{"formula": "anti-bixbyite magnesium nitride", "case": "neutral Mg vacancy (VMg)", "xc": "ML-r2SCAN", "change of the net moment by a vacancy [μB]": 1.903}
{"formula": "Au5Cu", "sg": "Cmmm", "xc": "ML-r2SCAN", "resistivity times mean free path along worst axis [×10⁻¹⁶ Ω m²]": 9.7}
{"formula": "CPSi2", "sg": "I-42d", "xc": "ML-r2SCAN", "hole polaron binding [meV]": 15.7}
{"formula": "Cs7Cu7O12(O2)2", "sg": "C2/m", "xc": "ML-r2SCAN+U shifted to the HSE06 gap", "efficiency of an ideal solar cell 0.5 μm thick by direct absorption [%]": 9.4}
{"formula": "Cs2Pd3Se4", "sg": "Fmmm", "case": "neutral Se vacancy (VSe)", "xc": "ML-r2SCAN+rVV10", "change of the net moment by a vacancy [μB]": -0.002}
{"formula": "Mg2GaO2(BO3)", "sg": "Pbam", "xc": "ML-r2SCAN + SOC", "conduction spin splitting [meV]": 0.0}
{"formula": "Al3Nb2Ni", "sg": "P63/mmc", "xc": "ML-r2SCAN", "interband ε2 (5 eV)": 10.0}
{"formula": "Ag2HgSnS4", "sg": "I-4", "xc": "ML-r2SCAN+rVV10", "estimated gap slope with log volume [eV]": -0.97}